# ML estimates for materials that may not exist

ML-DFT-r2SCAN gives Ti3SiC (Pnma) a highest plasma frequency of 4.6 eV.

ML-DFT-r2SCAN gives LaPd$_{2}$In$_{2}$ (P2$_{1}$/m) a highest plasma frequency of 4.5 eV.

ML-DFT-r2SCAN predicts that SrRhPtNi$_{2}$ (I$\bar{4}$m2) has a highest plasma frequency of 3.8 eV.

ML-DFT-r2SCAN gives Sm$_{3}$Ga$_{2}$Ge$_{2}$ (Immm) a highest plasma frequency of 3.8 eV.

ML-DFT-r2SCAN predicts that Mg$_{6}$Al$_{4}$Cu$_{5}$Pt$_{15}$ (R3m) has a highest plasma frequency of 4.7 eV.

ML-DFT-r2SCAN gives Al$_{3}$N (I$\bar{4}$) a highest plasma frequency of 3.2 eV.

ML-DFT-r2SCAN gives Y$_{12}$Ni$_{7}$Sb$_{4}$Te$_{7}$Pt$_{3}$ (P2/m) a highest plasma frequency of 2.7 eV.

ML-DFT-r2SCAN predicts that CeCoGe (Pnma) has a highest plasma frequency of 1.5 eV.

ML-DFT-r2SCAN gives Ca2Sc6Al4In3Au8 (C222) a highest plasma frequency of 3.3 eV.

ML-DFT-r2SCAN predicts that La6PdSb2 (P-62m) has a highest plasma frequency of 2.0 eV.

ML-DFT-r2SCAN predicts that LaCo$_{2}$B$_{2}$Pd (I4/mmm) has a highest plasma frequency of 3.8 eV.

ML-DFT-r2SCAN predicts that Co$_{2}$Cr$_{3}$Al$_{2}$ (C2/m) has a highest plasma frequency of 1.9 eV.

ML-DFT-r2SCAN gives MoN (P$\bar{6}$m2) a highest plasma frequency of 8.3 eV.

ML-DFT-r2SCAN gives Li4Ca2Al3Zn3Ga5 (P-4m2) a highest plasma frequency of 4.8 eV.

ML-DFT-r2SCAN gives Nb$_{6}$Cu$_{3}$NiSb$_{2}$Pt$_{5}$ (Pmmm) a highest plasma frequency of 3.9 eV.

ML-DFT-r2SCAN predicts that Zr5Mn4Sc (P4/mmm) has a highest plasma frequency of 3.7 eV.

ML-DFT-r2SCAN predicts that Zr$_{4}$Fe$_{2}$Mn (C2/m) has a highest plasma frequency of 3.1 eV.

ML-DFT-r2SCAN gives Si$_{3}$Mg$_{4}$ (Immm) a highest plasma frequency of 6.2 eV.

ML-r2SCAN+rVV10 gives KCuZrTeS2 (Cmcm) a highest plasma frequency of 0.6 eV.

ML-DFT-r2SCAN predicts that SrLa$_{3}$Cu$_{8}$Ge$_{4}$P$_{4}$ (P4/nmm) has a highest plasma frequency of 3.8 eV.

ML-DFT-r2SCAN predicts that Sc$_{8}$FeSn$_{2}$ (Immm) has a highest plasma frequency of 2.6 eV.

ML-DFT-r2SCAN gives CoSbTe (Pmn2$_{1}$) a highest plasma frequency of 2.2 eV.

ML-DFT-r2SCAN predicts that Fe$_{2}$Ni$_{9}$Ga (P4/mmm) has a highest plasma frequency of 5.2 eV.

ML-DFT-r2SCAN predicts that La$_{18}$Ir$_{9}$Rh$_{6}$Au$_{5}$O (P2/m) has a highest plasma frequency of 2.6 eV.

ML-DFT-r2SCAN predicts that MnRhAl (P$\bar{6}$2m) has a highest plasma frequency of 3.9 eV.

ML-DFT-r2SCAN predicts that La$_{5}$Hf$_{3}$ (P4/ncc) has a highest plasma frequency of 3.1 eV.

ML-DFT-r2SCAN gives Ta$_{6}$Rh$_{5}$Pt (Immm) a highest plasma frequency of 6.9 eV.

ML-DFT-r2SCAN gives Ti$_{3}$NbSn$_{2}$N$_{2}$ (Imma) a highest plasma frequency of 5.5 eV.

ML-DFT-r2SCAN gives LaSc2N4 (Cmcm) a highest plasma frequency of 3.2 eV.

ML-r2SCAN+rVV10 gives CoNiSb$_{3}$Te$_{3}$Pd (R$\bar{3}$m) a highest plasma frequency of 3.6 eV.

ML-DFT-r2SCAN predicts that CrPd$_{4}$Au (C2/m) has a highest plasma frequency of 3.9 eV.

ML-DFT-r2SCAN predicts that Y$_{3}$MgZrTi$_{4}$N$_{6}$ (P4/mmm) has a highest plasma frequency of 3.3 eV.